To the reader: each result here is what a machine-learned model estimates the named functional would give, not a calculation or measurement. Some random noise has been added.

With exchange and correlation described by estimated r2SCAN, the segregation energy (minimum dopant energy over interface sites minus its energy within the semiconductor) for S substituting for Si located at the Si(001)/Eu boundary (remark: an idealized interface) is -9.21 eV.
Estimated r2SCAN puts the segregation energy (energy change on moving the dopant from inside the semiconductor to its most stable interface site) for an interface between YSi and Ge(110) containing a single B interstitial (remark: an idealized interface) at -1.89 eV.
As for an interface between Pd5In3 (relaxed from COD 1539292) and Si(111) containing one Ru atom in an interstitial position (remark: an idealized interface), the segregation energy (negative when the best interface site is more stable than a site inside the semiconductor) with estimated r2SCAN comes out at -2.38 eV.
Entry for the Ni interstitial sitting between the ScCu (relaxed from COD 1523972) film and the Si(001) surface (remark: an idealized interface): estimated r2SCAN segregation energy = -1.7 eV.
[estimated r2SCAN] The segregation energy (best interface site versus semiconductor bulk, negative values favour pile-up) for LaRu2 (relaxed from COD 1523459) on Ge(001) with the O interstitial at the interface (remark: an idealized interface) is -2.95 eV.
For an interstitial F atom in the interfacial region of Rh/Si(001) (remark: an idealized interface), the bulk-to-interface transfer energy (dopant energy at the best interface site minus that in the semiconductor) expected from estimated r2SCAN is about -1.9 eV.
The estimated r2SCAN data give the solute segregation energy (energy with the dopant at its preferred interface site less that with it in the semiconductor) for TiGe2 on Si(111) with one Hf atom in an interstitial position at the interface (remark: an idealized interface) as -2.36 eV.
Property: segregation energy (best interface site versus semiconductor bulk, negative values favour pile-up); system: the TaV2 (relaxed from COD 1527465)/Si(110) interface with one Cu atom in an interstitial position (remark: an idealized interface); estimated r2SCAN value: about -2.25 eV.
The estimated r2SCAN number for the interfacial segregation energy of Sn occupying one Si site at an interface site in the ZrOs (relaxed from COD 1523503)/Si(001) stack (remark: an idealized interface) is -0.7 eV.
The estimated r2SCAN data give the interface segregation energy (referenced to the dopant inside the semiconductor, negative if the best interface site attracts it) for interstitial S at the boundary between Si(111) and a film of V3Ge (remark: an idealized interface) as -1.3 eV.
The estimated r2SCAN data give the segregation energy per atom (most stable interface position minus a position inside the semiconductor) for In occupying one Si site at the interface of Hf5Si3 (Mn5Si3 type) on SiGe(110) (remark: an idealized interface) as about -0.9 eV.
Question: For CoSi on Ge(111) with a single Cl interstitial at the interface (remark: an idealized interface), what is the dopant segregation energy in estimated r2SCAN? Answer: -2.4 eV.
Property: energy of segregation (dopant at the optimal interface site minus dopant in the semiconductor); system: the Fe interstitial located at the Si(001)/amorphous Al0.6Nd0.4O1.5 boundary (remark: an idealized interface; a learned potential made the glass); estimated r2SCAN value: 0.02 eV.
Next is one C atom in place of a host Ge atom at the buried interface of PdH-covered Ge(110) (remark: an idealized interface), where estimated r2SCAN puts the bulk-to-interface transfer energy (dopant energy at the best interface site minus that in the semiconductor) at about -0.3 eV.
For the bulk-to-interface transfer energy (dopant energy at the best interface site minus that in the semiconductor) for a single Al interstitial where LaGe meets SiGe(110) (remark: an idealized interface), the estimated r2SCAN value is about -2.9 eV.
